# Estimates from a network trained on simulations for possibly hypothetical materials (not calculations)

CMn2Zn in R3m
functional: ML-DFT-r2SCAN
remark: probably metallic, and in good metals electrons carry most of the heat
minimum lattice thermal conductivity: 1.48 W m⁻¹ K⁻¹

AgScSr2Te4 in R3m
functional: ML-r2SCAN+rVV10
minimum lattice thermal conductivity: 0.389 W m⁻¹ K⁻¹

Hf2O6Te in P21/c
functional: ML-r2SCAN+rVV10
minimum lattice thermal conductivity: 1.00 W m⁻¹ K⁻¹

Y6AlSn2 in P-62m
functional: ML-r2SCAN+rVV10
remark: probably metallic, and in good metals electrons carry most of the heat
minimum lattice thermal conductivity: 0.573 W m⁻¹ K⁻¹